Surrogate-model predictions

baddeleyite-type HfO$_2$, fluorine–manganese complex (F$_{\mathrm{i}}$–Mn$_{\mathrm{i}}$) by ML-estimated HSE06 → complex binding energy (positive if bound) for F$_{\mathrm{i}}^{1-}$ + Mn$_{\mathrm{i}}^{3+}$ → (F$_{\mathrm{i}}$-Mn$_{\mathrm{i}}$)$^{2+}$ 1.13 eV